{"formula": "Br3 Cl2 Eu2 H5 Lu3", "sg": "P-4m2, #115", "xc": "ML-r2SCAN", "phonon-limited resistivity at 300 K [μΩ cm]": 71}
{"formula": "Ni2S3", "sg": "R-3c", "xc": "ML-PBEsol + spin-orbit coupling", "phonon-limited resistivity at 300 K [μΩ cm]": 45}
{"formula": "Cd2 Cs16 O3 S1 Tl6", "sg": "P-6m2, #187", "xc": "ML-PBEsol", "phonon-limited resistivity at 300 K [μΩ cm]": 117}
{"formula": "Fe1 Ge6 Ta4 W2", "sg": "R3m, #160", "xc": "ML-r2SCAN", "phonon-limited resistivity at 300 K [μΩ cm]": 88}
{"formula": "B3 V2", "sg": "Cmcm, #63", "xc": "ML-r2SCAN", "phonon-limited resistivity at 300 K [μΩ cm]": 14}
{"formula": "Cu2 Fe3 Ni4 Zn3", "sg": "P21/c, #14", "xc": "ML-r2SCAN", "phonon-limited resistivity at 300 K [μΩ cm]": 8}
{"formula": "Sn9O2V4", "sg": "P-3c1", "xc": "ML-r2SCAN", "phonon-limited resistivity at 300 K [μΩ cm]": 83}
{"formula": "Eu1 Ir2 Si2", "sg": "I4/mmm, #139", "xc": "ML-r2SCAN", "phonon-limited resistivity at 300 K [μΩ cm]": 18}
{"formula": "Al1 Ge1", "sg": "P63/mmc, #194", "xc": "ML-r2SCAN", "phonon-limited resistivity at 300 K [μΩ cm]": 14}
{"formula": "B1 Sc3 Sn1", "sg": "Pm-3m, #221", "xc": "ML-r2SCAN", "phonon-limited resistivity at 300 K [μΩ cm]": 58}
{"formula": "Gd4HfN5", "sg": "R-3m", "xc": "ML-PBEsol", "phonon-limited resistivity at 300 K [μΩ cm]": 31}
{"formula": "Co8 Fe1", "sg": "I4/mmm, #139", "xc": "ML-PBEsol + spin-orbit coupling", "phonon-limited resistivity at 300 K [μΩ cm]": 3.5}
{"formula": "Al1 La6 Si2", "sg": "Immm, #71", "xc": "ML-r2SCAN", "phonon-limited resistivity at 300 K [μΩ cm]": 280}
{"formula": "Ca1 Rh1 Si3", "sg": "Cmcm, #63", "xc": "ML-PBEsol", "phonon-limited resistivity at 300 K [μΩ cm]": 30}
{"formula": "Cr2 Ru5 V1", "sg": "Fmm2, #42", "xc": "ML-PBEsol", "phonon-limited resistivity at 300 K [μΩ cm]": 36}
{"formula": "Sn1 Y2 Zn5", "sg": "Cmcm, #63", "xc": "ML-r2SCAN", "phonon-limited resistivity at 300 K [μΩ cm]": 41}
{"formula": "AlB2-type holmium diboride", "xc": "ML-r2SCAN", "phonon-limited resistivity at 300 K [μΩ cm]": 14}
{"formula": "In4 Li3 Y1", "sg": "Im-3m, #229", "xc": "ML-PBEsol + spin-orbit coupling", "phonon-limited resistivity at 300 K [μΩ cm]": 18}
{"formula": "Nb1 Pd2 Ti1", "sg": "P4/mmm, #123", "xc": "ML-r2SCAN", "phonon-limited resistivity at 300 K [μΩ cm]": 16}
{"formula": "Ta3Pd2", "sg": "P4/mbm", "xc": "ML-r2SCAN", "phonon-limited resistivity at 300 K [μΩ cm]": 44}
{"formula": "As2 Te6 Ti1", "sg": "C2/m, #12", "xc": "ML-r2SCAN", "phonon-limited resistivity at 300 K [μΩ cm]": 103}
{"formula": "TiB12", "sg": "Fm-3m", "xc": "ML-PBEsol + spin-orbit coupling", "phonon-limited resistivity at 300 K [μΩ cm]": 25}
{"formula": "Cu5 In5 Li2", "sg": "C2/m, #12", "xc": "ML-r2SCAN", "phonon-limited resistivity at 300 K [μΩ cm]": 9}
{"formula": "Cu2SiTe4Pt", "sg": "Pnma", "xc": "ML-r2SCAN", "phonon-limited resistivity at 300 K [μΩ cm]": 74}
{"formula": "In3 Ir1 Nb2", "sg": "P-62m, #189", "xc": "ML-r2SCAN", "phonon-limited resistivity at 300 K [μΩ cm]": 61}
{"formula": "ThRu", "sg": "Cmcm", "xc": "ML-PBEsol + spin-orbit coupling", "phonon-limited resistivity at 300 K [μΩ cm]": 29}
{"formula": "C6 Hf6 Sn4 Ta3", "sg": "P-3m1, #164", "xc": "ML-PBEsol", "phonon-limited resistivity at 300 K [μΩ cm]": 19}
{"formula": "Si1 Ti3", "sg": "I-42m, #121", "xc": "ML-r2SCAN", "phonon-limited resistivity at 300 K [μΩ cm]": 203}
{"formula": "Al5 Hf2 La1", "sg": "Immm, #71", "xc": "ML-r2SCAN", "phonon-limited resistivity at 300 K [μΩ cm]": 28}
{"formula": "Pt1 Sc1 Y2", "sg": "Pmmn, #59", "xc": "ML-r2SCAN", "phonon-limited resistivity at 300 K [μΩ cm]": 104}
{"formula": "As2 Ru3", "sg": "C2/m, #12", "xc": "ML-PBEsol", "phonon-limited resistivity at 300 K [μΩ cm]": 63}
{"formula": "Co2 Hf5 Nb3 Pd2 Ti2", "sg": "Cm, #8", "xc": "ML-r2SCAN", "phonon-limited resistivity at 300 K [μΩ cm]": 81}